Estimates for ideal, clean interfaces

1. Fm-3m Ag(111)/P213 PtAl(111) junction: estimated r²SCAN+rVV10 W_sep 2.37 J/m²